Estimates for ideal, clean interfaces

{"formula": "I4/mmm ZrAl3(001) on Im-3 IrAs3(100)", "xc": "ML-r²SCAN+rVV10", "remark": "this method failed a lab check: work of separation", "work of separation (WoS) [J/m^2]": 2.15}
{"formula": "tetragonal MoSi2 (110)/orthorhombic NbB (010) interface", "xc": "ML-r²SCAN+rVV10", "work of separation (WoS) [J/m^2]": 4.59}
{"formula": "fcc Pd (111)/cubic CdF2 (111) interface", "xc": "ML-r²SCAN+rVV10", "remark": "this method failed a lab check: work of separation", "work of separation (WoS) [J/m^2]": 0.81}
{"formula": "rhombohedral ScCl3 (0001)/chalcopyrite AgAlTe2 (103) interface", "xc": "ML-r²SCAN+rVV10", "work of separation (WoS) [J/m^2]": 0.17}